Machine-learning estimates, not calculations

Task: estimate the estimated r2SCAN+rVV10 result for Pb(001) on a Pd₂Si(112̄1) substrate (remark: this method has passed no lab check, and failed one on pairs that react).
Answer: work of separation 1.5 J m⁻²

Task: estimate the estimated r2SCAN+rVV10 result for Pm-3m HfRu(111) on P63/mcm Sc5Si3(0001).
Answer: work of separation 4.6 J m⁻²